Rough figures, taken from calculations and perturbed at random.

In the case of a ZnSiN2(010) (Pna21)/Ca2Ta2O7(100) (Fd-3m) heterostructure, the valence band offset (ZnSiN2 relative to Ca2Ta2O7) from approximate r²SCAN+rVV10 with HSE06 band edges is -0.17 eV.
The table lists the approximate r²SCAN+rVV10 with HSE06 band edges valence band offset (PbZrO3 relative to BaMoO4) for a PbZrO3(011) (Pbam)/BaMoO4(101) (I41/a) heterostructure as about 1.49 eV.
Question: For a CdS(110) (F-43m)/BaTiO3(010) (Amm2) heterostructure, what is the valence band offset (CdS relative to BaTiO3) in approximate r²SCAN+rVV10 with HSE06 band edges? Answer: 1.24 eV.
Within the approximate r²SCAN+rVV10 with HSE06 band edges approximation, the valence band offset (GaO2H relative to MgS) for a GaO2H(100) (Pnma)/MgS(100) (Fm-3m) heterostructure takes the value -2.19 eV.
Estimated valence band offset (HfO2 relative to Ca3BiN) for a HfO2(110) (Fm-3m)/Ca3BiN(110) (Pm-3m) heterostructure (approximate r²SCAN+rVV10 with HSE06 band edges): -5.59 eV.
Here the valence band offset (BeSe relative to SiC) for a BeSe(110) (F-43m)/6H SiC(10-10) heterostructure is given by approximate r²SCAN+rVV10 with HSE06 band edges as 0.04 eV.
What does approximate r²SCAN+rVV10 with HSE06 band edges give for the valence band offset (Sr2GeSe4 relative to ScPtSb) of Ama2 Sr2GeSe4(100) on F-43m ScPtSb(110)? about -2.3 eV.
Approximate r²SCAN+rVV10 with HSE06 band edges predicts the valence band offset (Y2O3 relative to BP) for an Y2O3(110) (Ia-3)/BP(110) (F-43m) heterostructure to be about -2.2 eV.
For a SrF2(110) (Fm-3m)/RuSe2(100) (Pa-3) heterostructure, the valence band offset (SrF2 relative to RuSe2) at the approximate r²SCAN+rVV10 with HSE06 band edges level of theory is about -3.78 eV.
Applied to a CrCl3(0001) (R-3)/CaMg2Sb2(0001) (P-3m1) heterostructure, approximate r²SCAN+rVV10 with HSE06 band edges gives the valence band offset (CrCl3 relative to CaMg2Sb2) as about -3.55 eV.
